CaSm4HBrO10 features an ML-estimated static dielectric constant ε(0) of 19.1.
> what's the room-temperature ML-estimated static dielectric constant ε(0) of La15LuO24?
25.7
A: GeTiO4 has an ML-estimated static dielectric constant of 44.5.
The room-temperature ML-estimated static dielectric constant in TbTaSe4 is 16.